compound  symmetry  theory  result
Y₂OB  Amm2  ML-r²SCAN  elastic modulus (E) 182 GPa
K₄OI₂  I4/mmm  ML-r²SCAN  binding energy E_pol of a hole polaron 178 meV
Rh₁₂GaB₆  Im3̄  ML-r²SCAN  density of electronic states at ε_F 0.676 per eV per atom
Sm₃GaO₆  Cmc2₁  ML-r²SCAN  electronic contribution to the polarizability 16.9 Å³ per formula unit